# Predictions of a model fitted to DFT for known or invented materials (not first-principles results)

* P3N3Br3H3 in Cmc2_1, orthorhombic: ML-r²SCAN+rVV10 shear elastic modulus 7.5 GPa